Learned estimates of DFT results for materials that may not exist (not first-principles results).

Within ML-HSE06, aluminum replacing germanium in NaGe3AsP2 in Pmc21, no. 26 (remark: further charges may be stable) is found to have a (0/+) donor level above the valence band of 0.22 eV.